A fitted model's guesses for known or invented materials:

crystal & space group & system & functional & diffusion barrier [eV] \\
\hline
rhombohedral Pb₄Ca₃S₇ & R3 & Pb vacancy diffusion, ion charge: 2, path: the easiest & ML-HSE06 on a learned potential's paths & 1.52 \\